Machine-learning estimates, not calculations

P42/mnm TaO2(100) on P6/mmm YSi2(10-11) was studied in ML-r²SCAN+rVV10, where its work of separation (WoS) equals 0.9 J/m².

Pm-3m ScPt3(110) on P4132 Ta3Al2C(110) was studied in ML-r²SCAN+rVV10, where its work of separation (WoS) equals 5.2 J/m².

a cubic ErAuSn (110)/cubic CaF2 (110) stack was studied in ML-r²SCAN+rVV10, where its work of separation (WoS) equals 1 J/m².

Within ML-r²SCAN+rVV10, P63/mmc Co(0001) on P63/mmc Pm(0001) is found to have a work of separation (WoS) of 3.5 J/m².

Within ML-r²SCAN+rVV10, a W (110) [Im-3m]/orthorhombic ZrGe (010) stack is found to have a work of separation (WoS) of 3.9 J/m².

Within ML-r²SCAN+rVV10, a cubic PdAs2 (100)/orthorhombic Sr2Nb2O7 (010) stack (remark: this method failed a lab check: work of separation) is found to have a work of separation (WoS) of 0.4 J/m².

a cubic NaI (100)/monoclinic InNbO4 (010) stack was studied in ML-r²SCAN+rVV10, where its work of separation (WoS) equals 0.4 J/m².

Within ML-r²SCAN+rVV10, a cubic MgAg (110)/cubic CdS (110) stack (remark: this method failed a lab check: work of separation) is found to have a work of separation (WoS) of 1.1 J/m².

a cubic CdO (100)/rhombohedral RbHoO2 (10-14) stack was studied in ML-r²SCAN+rVV10, where its work of separation (WoS) equals 1 J/m².

Within ML-r²SCAN+rVV10, a monoclinic Ir4Si5 (001)/tetragonal PbF4 (001) stack (remark: this method failed a lab check: work of separation) is found to have a work of separation (WoS) of 3.8 J/m².

P6422 TaSi2(10-11) on P6/mmm ThNi2(10-11) was studied in ML-r²SCAN+rVV10, where its work of separation (WoS) equals 3.5 J/m².

Pm-3m HfRu(100) on Fd-3m LuIr2(111) was studied in ML-r²SCAN+rVV10, where its work of separation (WoS) equals 5.1 J/m².

a cubic Al (110)/cubic Ag (100) stack was studied in ML-r²SCAN+rVV10, where its work of separation (WoS) equals 1.8 J/m².

In (101)/Mg-terminated KMgF3 (001) was studied in ML-r²SCAN+rVV10 (remark: this method failed a lab check: a work of adhesion's change between two substrates), where its interfacial cleavage energy equals 0.3 J/m².

a cubic TlCl (100)/trigonal BaSb2O6 (10-11) stack was studied in ML-r²SCAN+rVV10, where its work of separation (WoS) equals 0.2 J/m².

Within ML-r²SCAN+rVV10, a hexagonal MoP (10-11)/monoclinic TiO (001) stack is found to have a work of separation (WoS) of 2.7 J/m².